Surrogate-model predictions

## silicon-I, pair made of substitutional Ag and a Li interstitial defect (Ag(Si)–Liᵢ)
estimated HSE results
remark: shallow levels aren't counted
transition level ε(0/+) measured from the VBM: 0.36 eV

## cubic Y2O3 [Ia-3], Ca on Y's site next to Zn on Y's site
ML-HSE results
remark: shallow levels aren't counted
transition level ε(4−/2−) measured from the VBM: 5.61 eV

## zinc-blende silicon carbide, pair made of a N atom occupying a C lattice site and a Li interstitial defect (N(C)–Liᵢ)
ML-estimated HSE results
binding energy (isolated defects minus complex) for E_F at midgap: -0.56 eV

## monoclinic HfO2 [P21/c], Mn on Hf's site next to Sn on Hf's site
ML-predicted HSE results
remark: shallow levels aren't counted
transition level ε(2−/−) measured from the VBM: 2.82 eV

## zinc-blende boron arsenide [F4̄3m], diffusion of the Ti(B)-Vac(B) complex, charge state -2
ML-predicted r²SCAN results
migration barrier: 3.7 eV

## rutile tin dioxide [P4₂/mnm], diffusion of interstitial Si, charge state +2
ML-predicted HSE results
migration barrier: 1.07 eV

## anatase (titanium dioxide), pair made of a Nb atom occupying a Ti lattice site and a Zn atom occupying a Ti lattice site (NbTi–ZnTi)
surrogate HSE results
remark: shallow levels aren't counted
transition level ε(−/+) measured from the VBM: 1.08 eV

## α-quartz germanium dioxide [P3₁21], pair made of a Ba atom occupying a Ge lattice site and a Fe interstitial defect (Ba(Ge)–Feᵢ)
ML-estimated HSE results
binding energy (isolated defects minus complex) for neutral defects: 4.6 eV